# Neural-network predictions for possibly hypothetical materials (not simulated directly)

Ba₂YFe₃Se₈ (barium yttrium iron selenide) (P4/mmm, #123), evaluated at temperature T = 300 K by ML-r²SCAN+U -> isotopically pure lattice thermal conductivity 1.17 W/(m K)
GaRuO4 (P2/c), temperature: 300 by ML-r²SCAN -> mean lattice thermal conductivity with one isotope of each element at 300 K by the Boltzmann equation in r2SCAN 14.8 W/(m K)
SmBi₂S₄F (P4/mmm, #123), evaluated at temperature T = 300 K by ML-r²SCAN -> isotopically pure lattice thermal conductivity 2.51 W/(m K)
Li₅NBr₂ (Immm, #71), evaluated at temperature T = 300 K by ML-r²SCAN -> isotopically pure lattice thermal conductivity 2.33 W/(m K)
GeAl₂O₄ (P-31c, #163) by ML-r²SCAN -> mean lattice thermal conductivity with one isotope of each element at 300 K by the Boltzmann equation in r2SCAN 12.7 W/(m K)
BaFe9TeO15 (Cmmm), at 300 K by ML-r²SCAN -> isotopically pure lattice thermal conductivity 3.8 W/(m K)
KVN₂ (potassium vanadium nitride) (C2/c, #15), temperature: 300 by ML-r²SCAN -> mean lattice thermal conductivity with one isotope of each element at 300 K by the Boltzmann equation in r2SCAN 5.1 W/(m K)
Mg₅Ag₂Sb₄ (magnesium silver antimonide) (I-42m, #121) by ML-r²SCAN -> mean lattice thermal conductivity with one isotope of each element at 300 K by the Boltzmann equation in r2SCAN 0.74 W/(m K)
Cu3ScTe3 (R-3) by ML-r²SCAN -> mean lattice thermal conductivity with one isotope of each element at 300 K by the Boltzmann equation in r2SCAN 1.20 W/(m K)
Ca5TeS2O2 (I-4m2), at 300 K by ML-r²SCAN -> isotopically pure lattice thermal conductivity 3.5 W/(m K)
LaNd3S6 (P21/m) by ML-r²SCAN+rVV10 -> mean lattice thermal conductivity with one isotope of each element at 300 K by the Boltzmann equation in r2SCAN 3.2 W/(m K)
SrGaAlTe4 (I-4) by ML-r²SCAN+rVV10 -> mean lattice thermal conductivity with one isotope of each element at 300 K by the Boltzmann equation in r2SCAN 0.76 W/(m K)